Estimated by a model fitted to DFT

surrogate HSE06 gives N on Si's site next to interstitial Li in diamond cubic Si (Fd-3m) a binding energy (positive if they attract) (N_Si(-1) + Li_i(+1) → N_Si–Li_i(0)) of 1.23 eV.
surrogate HSE06 predicts that Ti on W's site next to a vacancy of W in 2H-WSe2 (P63/mmc) (remark: shallow levels aren't counted) has a transition level above valence band (-1/-2) of 0.78 eV.